Estimates for ideal, clean interfaces

According to ML-estimated r²SCAN+rVV10, bcc Cs(100) grown on zinc-blende AlSb(100) (remark: this method failed a lab check: work of separation) has a work per unit area to separate the interface into two free surfaces of 1.27 J m-2. At the ML-estimated r²SCAN+rVV10 level, orthorhombic GeSe(100) grown on orthorhombic YCuS2(001) shows a work per unit area to separate the interface into two free surfaces of 0.42 J m-2. At the ML-estimated r²SCAN+rVV10 level, Im-3m Cs(110) on Pm-3m CoAl(110) shows a work per unit area to separate the interface into two free surfaces of 0.89 J m-2. According to ML-estimated r²SCAN+rVV10, B2 VTc(100) grown on cubic LaMg2(111) has a work per unit area to separate the interface into two free surfaces of 3.26 J m-2. At the ML-estimated r²SCAN+rVV10 level, Pnma PtSi(011) on P63/mmc InSe(0001) (remark: this method failed a lab check: work of separation) shows a work per unit area to separate the interface into two free surfaces of 0.44 J m-2. According to ML-estimated r²SCAN+rVV10, hexagonal Sr(10-10) grown on orthorhombic Cu3Ge(001) has a work per unit area to separate the interface into two free surfaces of 1.85 J m-2. According to ML-estimated r²SCAN+rVV10, orthorhombic Hf3AlN(010) grown on rhombohedral Al4C3(0001) (remark: this method failed a lab check: work of separation) has a work per unit area to separate the interface into two free surfaces of 2.51 J m-2. At the ML-estimated r²SCAN+rVV10 level, tetragonal Zn3P2(001) grown on cubic BaZrO3(100) shows a work per unit area to separate the interface into two free surfaces of 0.97 J m-2.